Machine-learning estimates, not calculations

{"formula": "monoclinic HfO2", "sg": "P21/c", "case": "B on Hf's site next to Sc on Hf's site", "xc": "ML-estimated DFT-HSE06", "binding energy Eb for Fermi energy at the conduction band edge (> 0 is attractive) [eV]": -0.39}